F-43m InP(111)B on P21/m V2O5(001); ML-r²SCAN+rVV10 (remark: this method failed a lab check); W_sep: 0.68 J m⁻²